Output of a DFT surrogate for possibly hypothetical materials (not calculations):

[ML-r²SCAN+rVV10] Ba3Sr3Ga4Sb8 [No. 71]: shear modulus of elasticity = 19.4 GPa
[ML-r²SCAN] Sc4CuAuC2 [P-6m2]: shear modulus of elasticity = 44.7 GPa
[ML-GGA-PBEsol] Cu7Si6O18 [No. 146]: shear modulus of elasticity = 31.6 GPa
[ML-r²SCAN+U] ZnSeO2 [No. 6]: shear modulus of elasticity = 19.3 GPa